Output of a DFT surrogate for possibly hypothetical materials (not calculations)

Calculations on VFe2 [I4/mmm] with ML-r2SCAN, quasi-harmonic to first order yield a direction-averaged linear expansion coefficient αL(300 K) computed with the r2SCAN functional of 9.5 ppm/K.
With ML-r²SCAN, we obtain for C3H4N8O4 [P2] an average linear thermal expansion coefficient at 300 K of 24.1 ppm/K.
With ML-r²SCAN, we obtain for HfY2 [Cmcm] an average linear thermal expansion coefficient at 300 K of 8.8 ppm/K.
With ML-r²SCAN, we obtain for Ti2GaW [P63/mmc] an average linear thermal expansion coefficient at 300 K of 7.5 ppm/K.
Calculations on ZnRe3Ge2P9 [Pmn21] with ML-r²SCAN yield an average linear thermal expansion coefficient at 300 K of 6.0 ppm/K.
With ML-r2SCAN, quasi-harmonic to first order, we obtain for La2TiMnGe2 [Pm] a direction-averaged linear expansion coefficient αL(300 K) computed with the r2SCAN functional of 11.2 ppm/K.
Calculations on LiScHfO4 [Pmc21] with ML-r2SCAN, quasi-harmonic to first order yield a direction-averaged linear expansion coefficient αL(300 K) computed with the r2SCAN functional of 10.4 ppm/K.
With ML-r²SCAN, we obtain for CaPuSc2Ga6 [P-4m2] an average linear thermal expansion coefficient at 300 K of 14.4 ppm/K.
With ML-r²SCAN, we obtain for Cs2ZnSe2 [Ibam] an average linear thermal expansion coefficient at 300 K of 24.3 ppm/K.
With ML-r2SCAN, quasi-harmonic to first order, we obtain for Pr3Co10CuAsP6 [P-1] a direction-averaged linear expansion coefficient αL(300 K) computed with the r2SCAN functional of 11.2 ppm/K.
Calculations on Sm2O3 [P21212] with ML-r²SCAN yield an average linear thermal expansion coefficient at 300 K of 8.3 ppm/K.
Calculations on K2PdRh2O6 [C2/m] with ML-r2SCAN, quasi-harmonic to first order yield a direction-averaged linear expansion coefficient αL(300 K) computed with the r2SCAN functional of 9.6 ppm/K.